Wherever a method is named below, the value is a machine-learned estimate of what it would give, not a calculation or measurement. Some random noise has been added.

Property: interfacial dopant segregation energy; system: an extra W atom between lattice sites placed at the Pt2Ge-on-Ge(111) interface (remark: an idealized interface); ML-estimated r2SCAN value: -2.97 eV.
As for a vacancy decorated with one In and three C on adjacent substitutional sites in Ge (Fd-3m) (remark: all defects neutral), the total vacancy-dopant binding energy with ML-estimated HSE06 comes out at 0.8 eV.
Result for Be(0001) on Nb-ended aluminium diboride-type NbB2(0001) with an amount of O equivalent to 0.62 ML where the two meet (remark: this method has passed no lab check, and failed one on pairs that react), ML-estimated r2SCAN+rVV10 level, relaxed work of separation (cost per unit area of detaching the film, with the impurity on the more favourable face): 1.6 J/m2.
Checked the ML-estimated r2SCAN segregation energy (best interface site versus semiconductor bulk, negative values favour pile-up) for As substituting for Si at the interface between HfGe (FeB type) and SiGe(001) (remark: an idealized interface) and got -1.1 eV.
ML-estimated HSE06 | a pair of adjacent defects in SiGe (F-43m) comprising substitutional Ru on the Si site and a vacancy on the Si sublattice | pair binding strength (energy by which the neutral pair lies below its separate neutral constituents) | 0.6 eV
In the case of the In(101)/TiSi(210) (FeB structure) interface with H impurities at 1.3e15 cm⁻² (remark: not checked against measurements), the relaxed work of separation (impurity left on the energetically preferred surface) from ML-estimated r2SCAN is 0.37 J/m².
ML-estimated r2SCAN+rVV10 | the NiAl(110)/B-ended aluminium diboride-type ZrB2(0001) interface with an amount of Cl equivalent to 1/2 ML (remark: this method has passed no lab check, and failed one on pairs that react) | impurity-modified work of separation | about 0.8 J/m²
